Source of all values: a machine-learned model estimating the named method's output, not calculations or measurements. Some random noise has been added.

Within the ML-estimated HSE06 approximation, the binding energy (neutral pair relative to its separate neutral parts, positive if bound) for a vacancy on the As sublattice and Cr on the In sublattice in adjacent positions in the In0.5Ga0.5As, with In and Ga in alternate (001) planes (the real alloy is mostly random) lattice takes the value -0.42 eV.
Next is a single Li interstitial with a single vanadium atom replacing Ca as its nearest neighbour in CaF2, where ML-estimated HSE06 puts the neutral-pair binding energy at 1.1 eV.
ML-estimated HSE06 neutral binding energy (referenced to the two isolated neutral defects, positive if pairing is favoured) for the first-neighbour pair formed by one Li atom in an interstitial position and H substituting for N in Si3N4 (P63/m): 2.5 eV.
Note that the ML-estimated HSE06 binding energy (drop in energy from two distant neutral defects to one neutral pair) for the nearest-neighbour configuration of one Cl atom in an interstitial position and one C atom in place of a host Cu atom in cuprite Cu2O is about 1.33 eV.
For Sc occupying one In site paired with Ru on the In sublattice at nearest-neighbour distance in zinc-blende InP (remark: all defects neutral), the ML-estimated HSE06 pairwise binding energy is 0.03 eV.
The entry for Br at a site normally held by O in the first coordination shell of Cr at an interstitial site in hexagonal La2O3 records the ML-estimated HSE06 binding energy (energy released when two neutral defects form a neutral pair) as about 0.4 eV.
Note on the 1NN complex of P on the Hf sublattice with an extra Cr atom between lattice sites in polar orthorhombic HfO2: complex binding energy (sum of the two neutral formation energies minus that of the neutral pair) with ML-estimated HSE06 is 3.66 eV.
For a single Si atom replacing O and the Pd interstitial in adjacent positions in the quartz-type GeO2 lattice (remark: all defects neutral), the ML-estimated HSE06 binding energy is 4.0 eV.
Within ML-estimated HSE06, the binding energy (separated minus paired, all defects neutral) for interstitial Au captured by a vacancy on the Zn sublattice in ZnTe comes to 2.3 eV.
At the ML-estimated HSE06 level, the pair binding energy for a single S atom replacing C and substitutional Ca on the Si site in adjacent positions in the 4H-SiC lattice (remark: all defects neutral) is 3.64 eV.
For reference, the ML-estimated HSE06 defect binding energy (pair and separate parts all uncharged, positive means bound) for O substituting for N in the first coordination shell of a single H interstitial in Si3N4 is 1.20 eV.
The ML-estimated HSE06 defect-pair binding energy (all species neutral, positive for attraction) for Ta occupying one W site in the first coordination shell of an extra F atom between lattice sites in bulk 2H-WSe2 is 0.55 eV.
Within the ML-estimated HSE06 approximation, the pair binding strength (energy by which the neutral pair lies below its separate neutral constituents) for a pair of adjacent defects in fluorite CaF2 comprising interstitial H and a single P atom replacing Ca takes the value about 1.6 eV.
ML-estimated HSE06 puts the neutral-pair binding energy for the Na interstitial and the C_O substitutional defect side by side in Al2O3 (R-3c) at about 4.56 eV.
When Bi at a site normally held by O paired with Ga on the Sn sublattice at nearest-neighbour distance in rutile SnO2 is treated with ML-estimated HSE06, the neutral complex binding energy is 3.0 eV.
As for the product of a single B interstitial falling into the V_Ga defect in zinc-blende GaSb, the binding energy (drop in energy from two distant neutral defects to one neutral pair) with ML-estimated HSE06 comes out at 3.7 eV.
Our ML-estimated HSE06 estimate of the neutral-pair binding energy (positive when the pair is more stable than its separate neutral parts) for an extra Nb atom between lattice sites paired with Li on the Sc sublattice at nearest-neighbour distance in Sc2O3 (Ia-3) is about 7.7 eV.
